These calculated values have been blurred a little, so none is exact

polar orthorhombic HfO2, first-neighbour pair formed by F occupying one O site and the Si-on-Hf substitution
functional: approximate HSE06
remark: some electrons of F_O–Si_Hf(-2) may be the host's own
transition level for -1/-2 relative to the VBM: 5.49 eV